Values estimated by a neural network for known or invented materials.

formula; space group; system; theory; remark; result
Hf₁₀Al₃Ge₃ (hafnium aluminum germanide); P-43m; -; ML-DFT (r2SCAN); -; plasma frequency 2.12 eV
PbHfO₃–SrZr₀.₂₅Ti₀.₇₅O₃ heterointerface, (001) orientation, at the in-plane lattice constant of YInO₃; -; -; an ML model of a dielectric-dependent hybrid + spin-orbit coupling; this method failed a lab check; valence band discontinuity ΔE_v (positive if higher in PbHfO₃) 0.75 eV
Cu₂TiSe₃ (copper titanium selenide); C2/m; aluminum at the titanium position; ML-hybrid DFT (HSE06); further charges may be stable; transition level ε(+/0) measured from the VBM 0.02 eV
KCaVO₄ (potassium calcium vanadium oxide); P2₁/c; temperature: 300; ML-DFT (r2SCAN); -; direction-averaged phonon thermal conductivity of the isotopically pure crystal at 300 K from the Boltzmann transport equation with r2SCAN 1.06 W/m·K
MnNiRh₆ intermetallic; P4/mmm; -; ML-DFT (r2SCAN); -; E_f -0.08 eV/atom
SrZrO3/KTa0.75Nb0.25O3 on Sr0.5Pb0.5HfO3(001); -; -; an ML model of a dielectric-dependent hybrid + spin-orbit coupling; this method failed a lab check; valence band discontinuity ΔE_v (positive if higher in SrZrO₃) -0.59 eV
crystalline Nb3AlN4 on amorphous HfSiO4 with 7 O/nm² between them; -; -; ML-DFT (r2SCAN); "a learned potential made the glass; this method failed a lab check"; gate electrode EWF 5.14 eV
RbLiLa₂Se₄ (rubidium lithium lanthanum selenide); Cmcm; (110) slab; ML-r2SCAN+rVV10; -; ionisation energy 4.79 eV
Pnnm CuSe2(010) on P21/c La2SiO5(100); -; -; ML-r2SCAN+rVV10 with HSE06 band edges; this method failed a lab check; electron injection barrier 4.62 eV
Ca4MgGa3; P4/mmm; (101) surface; ML-DFT (r2SCAN); -; work function Φ 3.00 eV
amorphous As14Ge26S60; -; -; ML-r2SCAN+rVV10; a learned potential made the glass; gravimetric density 2.98 g/cc
Cu2NbO4; P21/c; -; ML-r2SCAN+rVV10; -; predicted band gap 0.33 eV
Ca₂SnSe₄ (calcium tin selenide); Pnma; -; ML-r2SCAN+rVV10; without LO-TO splitting; highest phonon wavenumber at q = 0 (without LO–TO splitting) 279 cm-1
amorphous Si78Sr12Al10 oxynitride with 65% N; -; -; ML-r2SCAN with HSE06's shift; "a learned potential made the glass; this method failed a lab check"; predicted optical band gap (Tauc) 4.79 eV
Cr₃Se₂S₂; C2/m; -; ML-DFT (r2SCAN); -; room-temperature resistivity 87 μΩ·cm
glassy B₀.₅₁Si₀.₂₈Al₀.₁₂Zn₀.₀₉O₁.₅₉; -; -; ML-r2SCAN+rVV10; a learned potential made the glass; gravimetric density 2.30 g/cc
Zn₀.₉₃₇₅Mg₀.₀₆₂₅S₀.₁₂₅Se₀.₈₇₅–In₀.₅Al₀.₂₅Ga₀.₂₅As heterointerface, (001) orientation, at the in-plane lattice constant of InP; -; -; ML-HSE06 + spin-orbit coupling; this method failed a lab check; conduction band discontinuity ΔE_c (positive if higher in In₀.₅Al₀.₂₅Ga₀.₂₅As) -0.33 eV
GaAs0.625P0.375/AlP0.375Sb0.625 on InP(001); -; -; ML-HSE06 + spin-orbit coupling; this method failed a lab check; valence band discontinuity ΔE_v (positive if higher in GaAs₀.₆₂₅P₀.₃₇₅) 0.09 eV
Ni₆SiO₈; Fm-3m; neutral oxygen-site vacancy, oxygen-rich environment; ML-r2SCAN+U; -; energy of formation 5.06 eV
RbBa7Ta16O48; P-31m; -; ML-hybrid DFT (HSE06); -; predicted band gap 0.00 eV
Zr₅Ta₄Ir₅O₄ (zirconium tantalum iridium oxide); I4/mmm; -; ML-DFT (r2SCAN); -; bulk elastic modulus 231 GPa
ThZr₂O₆ (thorium zirconium oxide); C2/c; -; ML-hybrid DFT (HSE06); -; ion-clamped dielectric constant 4.28
Tm(0001)/AuBr(001) contact; -; -; ML-r2SCAN+rVV10 with HSE06 band edges; "this method failed a lab check; 4f levels left out"; electron injection barrier 1.73 eV
Sr₁₂CeTh₂N₁₂ (strontium cerium thorium nitride); Imma; -; ML-DFT (r2SCAN); -; m_h* 1.44 mₑ